{"compound": "Pb2SnSe4O12", "space_group": "P21/c", "method": "ML-r2SCAN", "remark": "without LO-TO splitting", "top optical phonon [cm⁻¹]": 838}
{"compound": "Pt3Sr/amorphous Al2O3", "method": "ML-r2SCAN", "remark": "a learned potential made the glass; this method failed a lab check", "effective work function [eV]": 3.78}
{"compound": "Ni3ZnMg8Tb4", "space_group": "Pmna", "method": "ML-r2SCAN", "resistivity at 300 K [μΩ cm]": 53}
{"compound": "melt-quenched amorphous Zr0.62Ba0.22Ti0.16O1.78", "method": "ML-r2SCAN+rVV10", "remark": "a learned potential made the glass", "Young's modulus [GPa]": 97}
{"compound": "BiNiV", "space_group": "P63/mmc", "method": "ML-r2SCAN", "bulk modulus [GPa]": 82}
{"compound": "AgInS2", "space_group": "Pna21", "system": "F on S's site", "method": "ML-HSE06", "remark": "further charges may be stable", "transition level above valence band (+1/0) [eV]": 1.58}
{"compound": "Al2ScLa3O9", "space_group": "P-3c1", "method": "ML-r2SCAN", "electronic permittivity": 4.50}
{"compound": "SnIn8Zn7As8Te8", "space_group": "P1", "system": "(001) surface plane", "method": "ML-r2SCAN", "surface energy [J/m²]": 0.45}